Rough figures, taken from calculations and perturbed at random

When the La_Hf substitutional defect directly beside In at a site normally held by Hf in monoclinic HfO2 is calculated with approximate HSE06 (remark: the host may rearrange around In_Hf–La_Hf(+2); the host may rearrange around In_Hf(+1); the host may rearrange around La_Hf(+1)), the pair binding energy at total charge +2 is 1.39 eV.